# A fitted model's guesses for real and hypothetical materials (not first-principles results)

ML-r2SCANh predicts that monoclinic hafnyl sulfate (C2/c) (remark: without LO-TO splitting) has a maximum zone-center phonon frequency (no LO-TO splitting) of 1238 1/cm.

ML-r²SCAN gives orthorhombic RhW (Cmmm) (remark: without LO-TO splitting) a maximum zone-center phonon frequency (no LO-TO splitting) of 212 1/cm.

ML-r²SCAN predicts that tetragonal DyRu2Ge2 (I4/mmm) (remark: without LO-TO splitting) has a maximum zone-center phonon frequency (no LO-TO splitting) of 292 1/cm.

ML-r²SCAN predicts that monoclinic Rb2Hf3Ag2OF14 (Cm) (remark: without LO-TO splitting) has a maximum zone-center phonon frequency (no LO-TO splitting) of 698 1/cm.

ML-r2SCAN+rVV10 predicts that tetragonal Tl2HgSnSe4 (I-42m) (remark: without LO-TO splitting) has a maximum zone-center phonon frequency (no LO-TO splitting) of 237 1/cm.

ML-r²SCAN predicts that Sr2Ti4O9F2 (C2/m) (remark: without LO-TO splitting) has a maximum zone-center phonon frequency (no LO-TO splitting) of 875 1/cm.

ML-r²SCAN gives trigonal K9Li2Ca6Cl23 (P321) (remark: without LO-TO splitting) a maximum zone-center phonon frequency (no LO-TO splitting) of 316 1/cm.

ML-r2SCANh gives monoclinic CaBiO2Cl (P21/m) (remark: without LO-TO splitting) a maximum zone-center phonon frequency (no LO-TO splitting) of 584 1/cm.

ML-r2SCAN+rVV10 gives monoclinic ZnGa4Sb6Te2S2 (P21) (remark: without LO-TO splitting) a maximum zone-center phonon frequency (no LO-TO splitting) of 322 1/cm.

ML-r2SCAN+rVV10 predicts that rhombohedral TlNdSe2 (R-3m) (remark: without LO-TO splitting) has a maximum zone-center phonon frequency (no LO-TO splitting) of 163 1/cm.

ML-r2SCAN+rVV10 predicts that trigonal NaAgMnTe2 (P3m1) (remark: without LO-TO splitting) has a maximum zone-center phonon frequency (no LO-TO splitting) of 193 1/cm.

ML-r²SCAN gives monoclinic RbAl5S8 (P21/c) (remark: without LO-TO splitting) a maximum zone-center phonon frequency (no LO-TO splitting) of 530 1/cm.